{"formula": "MnMg₅", "sg": "Cmmm", "case": "(1 3 1) surface", "xc": "ML-RPBE", "RPBE adsorption energy of H [eV]": -0.2}
{"formula": "Fe₂MnSn", "sg": "P31m", "case": "(21̄1̄1) surface", "xc": "ML-RPBE", "RPBE adsorption energy of H [eV]": -0.6}
{"formula": "La₂O₃", "sg": "Ia3̄", "case": "(1 1 1) surface", "xc": "an ML model of the study of adsorption in HSE06+D4 (starting from r2SCAN's structures)", "OH adsorption energy (HSE06+D4) [eV]": 0.9}
{"formula": "ZrZn₂Si₂", "sg": "I4/mmm", "case": "(1 1 0) surface", "xc": "an ML model of the study of adsorption in HSE06+D4 (starting from r2SCAN's structures)", "ΔE_C* (HSE06+D4) [eV]": 2.9}
{"formula": "MgZnTeSe", "sg": "P3m1", "case": "(011̄2) surface", "xc": "ML-BEEF-vdW, on RPBE's structures", "E_ads(H) from BEEF-vdW [eV]": 1.6}
{"formula": "MnC₄O₅N", "sg": "C2/c", "case": "(2 1 1̄) surface", "xc": "ML-RPBE", "*OH adsorption energy ΔE from RPBE [eV]": 0.7}
{"formula": "Sc₄NiPt₂", "sg": "R3̄m", "case": "(0001) surface", "xc": "ML-r²SCAN", "r²SCAN ΔE_ads(F) [eV]": -2.8}
{"formula": "Sc₄Ga₂O₉", "sg": "P2₁/c", "case": "(0 1 1) surface", "xc": "an ML model of the study of adsorption in HSE06 (starting from r2SCAN+rVV10's structures)", "HCOO adsorption energy (HSE06) [eV]": -0.7}
{"formula": "FrHg₂", "sg": "Imma", "case": "(1 0 1) surface", "xc": "ML-RPBE", "RPBE adsorption energy of H [eV]": 0.5}
{"formula": "LaN", "sg": "R3m", "case": "(101̄1) surface", "xc": "an ML model of the study of adsorption in HSE06 (starting from r2SCAN's structures)", "ΔE_H* (HSE06) [eV]": -0.8}
{"formula": "Cu₅Te₂S₂", "sg": "C2/m", "case": "(1 1 0) surface", "xc": "an ML model of the study of adsorption in HSE06 (starting from r2SCAN's structures)", "ΔE_H* (HSE06) [eV]": -0.1}
{"formula": "ZrTe₂O₈", "sg": "P2₁3", "case": "(1 0 0) surface", "xc": "an ML model of the study of adsorption in HSE06 (starting from r2SCAN's structures)", "ΔE_O* (HSE06) [eV]": 3.0}